Properties predicted by machine learning for materials that may not exist:

Crystal	Symmetry	Theory	Remark	Result
triclinic CsLiPb2Cl6	P1, #1	ML-r2SCAN+rVV10	-	mh 0.6 mₑ
25.8Ta2O5–40.3HfO2–34TiO2 glass (mol%)	-	ML-r2SCAN+rVV10	a learned potential made the glass	density (d) 7.3 g/cc
monoclinic MgSb2Se2O2 (101)	C2/m, #12	ML-DFT-r2SCAN	-	E_surf 0.2 J/m2
triclinic Zr6RuN	P-1, #2	ML-DFT-r2SCAN	-	estimated energy band gap 0.0 eV